Surrogate-model predictions

| Compound | Symmetry | System | Theory | Result |
|---|---|---|---|---|
| bixbyite In2O3 | Ia-3 | Na on In's site next to interstitial O | estimated DFT-HSE06 | binding energy E<sub>b</sub> for E<sub>F</sub> at midgap (> 0 is attractive) 1.79 eV |
| monoclinic HfO2 | P21/c | Hf on O's site next to interstitial N | surrogate DFT-HSE06 | binding energy E<sub>b</sub> for (Hf<sub>O</sub>-N<sub>i</sub>)<sup>+5</sup> from Hf<sub>O</sub><sup>+4</sup> + N<sub>i</sub><sup>+1</sup> (> 0 is attractive) 2.39 eV |
| corundum (Al<sub>2</sub>O<sub>3</sub>) | - | defect pair of As at the Al position and Cl at the O position (AsAl–ClO) | estimated DFT-HSE06 | binding energy E<sub>b</sub> for E<sub>F</sub> at the VBM (> 0 is attractive) -0.55 eV |
| zinc blende GaAs | F-43m, no. 216 | defect pair of Sc at the Ga position and a Ga vacancy defect (ScGa–VGa) | estimated DFT-HSE06 | binding energy E<sub>b</sub> for (Sc<sub>Ga</sub>-Vac<sub>Ga</sub>)<sup>-1</sup> from Sc<sub>Ga</sub><sup>0</sup> + Vac<sub>Ga</sub><sup>-1</sup> (> 0 is attractive) 0.18 eV |
| Si<sub>2</sub>N<sub>2</sub>O | Cmc2<sub>1</sub>, no. 36 | defect pair of Fe at an interstitial site and vanadium at an interstitial site | surrogate DFT-HSE06 | binding energy E<sub>b</sub> for E<sub>F</sub> at the CBM (> 0 is attractive) 0.53 eV |
| w-AlN | - | defect pair of Y at the Al position and Mn at an interstitial site (Y<sub>Al</sub>–Mn<sub>i</sub>) | ML-predicted DFT-HSE06 | binding energy E<sub>b</sub> for E<sub>F</sub> at midgap (> 0 is attractive) 0.34 eV |
| ordered Hf<sub>0.5</sub>Zr<sub>0.5</sub>O<sub>2</sub> | Pc, no. 7 | defect pair of Ge at the Zr position and Zn at the Zr position (GeZr–ZnZr), ordered alloy structure | ML-estimated DFT-HSE06 | binding energy E<sub>b</sub> for (Ge<sub>Zr</sub>-Zn<sub>Zr</sub>)<sup>0</sup> from Ge<sub>Zr</sub><sup>0</sup> + Zn<sub>Zr</sub><sup>0</sup> (> 0 is attractive) 0.65 eV |
| monoclinic ZrO2 | P21/c | B on Zr's site next to a vacancy of O | ML-DFT-HSE06 | binding energy E<sub>b</sub> for E<sub>F</sub> at midgap (> 0 is attractive) 1.65 eV |
| 4H-SiC | P63mc | Be on Si's site next to O on Si's site | ML-DFT-HSE06 | binding energy E<sub>b</sub> for (Be<sub>Si</sub>-O<sub>Si</sub>)<sup>0</sup> from Be<sub>Si</sub><sup>-1</sup> + O<sub>Si</sub><sup>+1</sup> (> 0 is attractive) 1.98 eV |
| rutile GeO<sub>2</sub> | P4<sub>2</sub>/mnm, no. 136 | defect pair of Cu at the Ge position and Mn at an interstitial site (Cu<sub>Ge</sub>–Mn<sub>i</sub>) | ML-DFT-HSE06 | binding energy E<sub>b</sub> for E<sub>F</sub> at the CBM (> 0 is attractive) 1.85 eV |
| wurtzite GaN | P63mc | Hf on Ga's site next to a vacancy of N | ML-DFT-HSE06 | binding energy E<sub>b</sub> for (Hf<sub>Ga</sub>-Vac<sub>N</sub>)<sup>+2</sup> from Hf<sub>Ga</sub><sup>+1</sup> + Vac<sub>N</sub><sup>+1</sup> (> 0 is attractive) -0.57 eV |
| C | Fd-3m, no. 227 | defect pair of vanadium at an interstitial site and vanadium at an interstitial site | estimated DFT-HSE06 | binding energy E<sub>b</sub> for neutral defects (> 0 is attractive) 3.67 eV |